## TmNiSb(100) [F-43m] on top of TaRuSb(110) [F-43m]
ML-r2SCAN+rVV10 results
remark: this method failed a lab check
ideal work of separation: 2.85 J/m^2

## Bi4Ge3O12(110) [I-43d] on top of TiSi2(001) [Fddd], coincidence cell 4
ML-r2SCAN+rVV10 results
remark: this method failed a lab check
ideal work of separation: 2.02 J/m^2

## CoSi2(111) [Fm-3m] on top of Bi3Se4(0001) [R-3m]
ML-r2SCAN+rVV10 results
remark: this method failed a lab check
ideal work of separation: 0.87 J/m^2

## BaMoO3(111) [Pm-3m] on top of LaAlO3(110) [Pm-3m]
ML-r2SCAN+rVV10 results
remark: this method failed a lab check
ideal work of separation: 2.32 J/m^2

## Y3Al5O12(110) [Ia-3d] on top of Ag2ZnSiS4(010) [Pc]
ML-r2SCAN+rVV10 results
remark: this method failed a lab check
ideal work of separation: 1.17 J/m^2

## KF(100) [Fm-3m] on top of Y2SiO5(20-1) [C2/c]
ML-r2SCAN+rVV10 results
remark: this method failed a lab check
ideal work of separation: 0.68 J/m^2

## Cmcm ScGe2(010) on Pnnm InS(100)
ML-r2SCAN+rVV10 results
remark: this method failed a lab check
ideal work of separation: 1.36 J/m^2

## Bi4Ge3O12(100) [I-43d] on top of BiOF(001) [P4/nmm]
ML-r2SCAN+rVV10 results
remark: this method failed a lab check
ideal work of separation: 0.53 J/m^2

## Hf3AlN(001) [Cmcm] on top of Zr3GeO8(001) [I-42m], coincidence cell 2
ML-r2SCAN+rVV10 results
remark: this method failed a lab check
ideal work of separation: 2.83 J/m^2

## F-43m ZnSe(110) on F-43m CuI(110)
ML-r2SCAN+rVV10 results
remark: this method failed a lab check
ideal work of separation: 0.53 J/m^2

## P63/mmc PdTe(10-10) on P21/c HfO2(111)
ML-r2SCAN+rVV10 results
remark: this method failed a lab check
ideal work of separation: 0.43 J/m^2

## Pm-3m HoTl(110) on P63/mmc WSe2(0001)
ML-r2SCAN+rVV10 results
remark: this method failed a lab check
ideal work of separation: 0.69 J/m^2

## Na2S5(110) [Pnma] on top of MoTe2(0001) [P63/mmc]
ML-r2SCAN+rVV10 results
remark: this method failed a lab check
ideal work of separation: 0.21 J/m^2

## Hf2Te(001) [C2/m] on top of GeSe(001) [Pnma]
ML-r2SCAN+rVV10 results
remark: this method failed a lab check
ideal work of separation: 0.85 J/m^2

## Fe3Al2Si4(001) [Cmcm] on top of CuGaS2(103) [I-42d]
ML-r2SCAN+rVV10 results
remark: this method failed a lab check
ideal work of separation: 2.16 J/m^2

## P4/nmm CuMnAs(001) on I-42d CuPN2(101)
ML-r2SCAN+rVV10 results
remark: this method failed a lab check
ideal work of separation: 2.81 J/m^2